Estimates for ideal, clean interfaces

TmAu(100)/NaYS2(10-14) interface by estimated r2SCAN+rVV10 (remark: this method failed a lab check: work of separation) -> work of separation 1.1 J/m²
Fm-3m Pd(111) on R-3 BaSnF6(01-12) by estimated r2SCAN+rVV10 (remark: this method failed a lab check: work of separation) -> work of separation 0.5 J/m²
CoAl(110) on top of MoC(10−11) by estimated r2SCAN+rVV10 (remark: this method has passed no lab check, and failed one on pairs that react) -> work of separation 3.7 J/m²
TiN(001) on top of C-ended Ti3AlC(111) by estimated r2SCAN+rVV10 (remark: this method has passed no lab check, and failed one on pairs that react) -> work of separation 2.4 J/m²